Estimates for ideal, clean interfaces

1. R3m NiS (112̄0)/Fm3̄m PaN (111) interface: estimated r2SCAN+rVV10 work of separation 4.2 J/m²
2. P6/mmm NbB₂ (101̄1)/P3̄m1 CaZn₂As₂ (101̄1) interface: estimated r2SCAN+rVV10 (remark: this method failed a lab check: work of separation) work of separation 1.1 J/m²
3. Pnma FeB (110)/I4/mmm TaNi₂ (112) interface: estimated r2SCAN+rVV10 work of separation 4.4 J/m²
4. Cmcm ScSi (010)/Pm3̄m NiAl (111) interface: estimated r2SCAN+rVV10 work of separation 3.3 J/m²